* K3Rb6Sc2GaSb6 (space group Ibam): ML-r2SCAN + spin-orbit coupling spin-splitting parameter α of the valence band 0.000 eV Å
* BaAlIO<sub>6</sub> (space group P-31c, no. 163): ML-r2SCAN shifted to the HSE06 gap ideal solar cell efficiency for a 0.5 μm thick absorber with direct absorption only 0 %